compound, symmetry, case, functional, remark, result
C14H10Hg2S2, "P-1, No. 2", -, ML-DFT-HSE06, -, predicted band gap Eg 3.1 eV
Al1 Se2 Tl1, "I4/mcm, No. 140", H interstitial, ML-DFT-HSE06, further charges may be stable, transition level ε(1+/0) measured from the VBM 1.0 eV
CdSe, P63mc, In on Cd's site, ML-r2SCAN+rVV10 with HSE06 band edges, further charges may be stable, transition level ε(1+/0) measured from the VBM 1.6 eV
Li3N(10-10)/monoclinic BiVO4(010) interface, -, -, ML-r2SCAN+rVV10, this method failed a lab check, work of separation W_sep 1.2 J m-2